Neural-network predictions for possibly hypothetical materials (not simulated directly)

With an ML model of a dielectric-dependent hybrid+SOC, we obtain for the La<sub>x</sub>Y<sub>1−x</sub>ScO<sub>3</sub> (x = 0.5)/Ba<sub>0.5</sub>Ca<sub>0.5</sub>Hf<sub>0.5</sub>Ti<sub>0.5</sub>O<sub>3</sub> interface grown on LaScO<sub>3</sub>(001) (remark: this method failed a lab check) a ΔE<sub>c</sub> (Ba<sub>0.5</sub>Ca<sub>0.5</sub>Hf<sub>0.5</sub>Ti<sub>0.5</sub>O<sub>3</sub> relative to La<sub>0.5</sub>Y<sub>0.5</sub>ScO<sub>3</sub>) of -2.02 eV.
Calculations on the Ba<sub>x</sub>Pb<sub>1−x</sub>TiO<sub>3</sub> (x = 0.5)/KTaO<sub>3</sub> interface grown on Ca<sub>0.5</sub>Pb<sub>0.5</sub>HfO<sub>3</sub>(001) with an ML model of a dielectric-dependent hybrid+SOC (remark: this method failed a lab check) yield a ΔE<sub>c</sub> (KTaO<sub>3</sub> relative to Ba<sub>0.5</sub>Pb<sub>0.5</sub>TiO<sub>3</sub>) of 0.27 eV.
With an ML model of a dielectric-dependent hybrid+SOC, we obtain for KNbO3/PbTiO3 on PrScO3(001) (remark: this method failed a lab check) a ΔE<sub>c</sub> (PbTiO<sub>3</sub> relative to KNbO<sub>3</sub>) of 0.40 eV.
Calculations on the La<sub>x</sub>Bi<sub>1−x</sub>InO<sub>3</sub> (x = 0.5)/LaSc<sub>x</sub>Y<sub>1−x</sub>O<sub>3</sub> (x = 0.25) interface grown on GdScO<sub>3</sub>(001) with an ML model of a dielectric-dependent hybrid+SOC (remark: this method failed a lab check) yield a ΔE<sub>c</sub> (LaSc<sub>0.25</sub>Y<sub>0.75</sub>O<sub>3</sub> relative to La<sub>0.5</sub>Bi<sub>0.5</sub>InO<sub>3</sub>) of 2.02 eV.
Calculations on SrZr0.25Ge0.75O3/KTaO3 on YScO3(001) with an ML model of a dielectric-dependent hybrid+SOC (remark: this method failed a lab check) yield a ΔE<sub>c</sub> (KTaO<sub>3</sub> relative to SrZr<sub>0.25</sub>Ge<sub>0.75</sub>O<sub>3</sub>) of -0.97 eV.
With an ML model of a dielectric-dependent hybrid+SOC, we obtain for the PbTiO<sub>3</sub>/La<sub>x</sub>Y<sub>1−x</sub>LuO<sub>3</sub> (x = 0.5) interface grown on KNbO<sub>3</sub>(001) (remark: this method failed a lab check) a ΔE<sub>c</sub> (La<sub>0.5</sub>Y<sub>0.5</sub>LuO<sub>3</sub> relative to PbTiO<sub>3</sub>) of 3.58 eV.
Calculations on Sr0.5Pb0.5ZrO3/La0.5Y0.5LuO3 on PbSnO3(001) with an ML model of a dielectric-dependent hybrid+SOC (remark: this method failed a lab check) yield a ΔE<sub>c</sub> (La<sub>0.5</sub>Y<sub>0.5</sub>LuO<sub>3</sub> relative to Sr<sub>0.5</sub>Pb<sub>0.5</sub>ZrO<sub>3</sub>) of 2.00 eV.
With an ML model of a dielectric-dependent hybrid+SOC, we obtain for β-Al0.75In0.25GaO3/β-Al1.5In0.25Ga0.25O3 on β-Al0.25In0.5Ga1.25O3(010) (remark: this method failed a lab check) a ΔE<sub>c</sub> (β-Al<sub>1.5</sub>In<sub>0.25</sub>Ga<sub>0.25</sub>O<sub>3</sub> relative to β-Al<sub>0.75</sub>In<sub>0.25</sub>GaO<sub>3</sub>) of 0.42 eV.